| Compound | Symmetry | Case | Theory | Work function [eV] |
|---|---|---|---|---|
| Ca5In2Ga | I4/mcm | (100) surface | ML-r²SCAN | 3.0 |
| CoNiSb4(001) slab | P2/m, no. 10 | - | ML-r²SCAN | 4.7 |